# Estimates from a network trained on simulations

ML-r²SCAN gives Lu₂O₅Ti (C2/c, #15) an estimated minimum direct band gap with spin-orbit coupling of 3.37 eV. ML-r²SCAN gives Li2MgHfS4 (I-4m2) an estimated minimum direct band gap with spin-orbit coupling of 1.04 eV. ML-r2SCAN+rVV10 gives Cs₃Ga₄Na₃Te₁₀Y₂ (P2₁, #4) an estimated minimum direct band gap with spin-orbit coupling of 1.48 eV. ML-r²SCAN predicts that Ca3Mo2WO12 (Pca21) has an estimated minimum direct band gap with spin-orbit coupling of 3.61 eV.